Dy2Sn2S7 sample notes — ML-estimated formation enthalpy should be -1.38 eV/atom.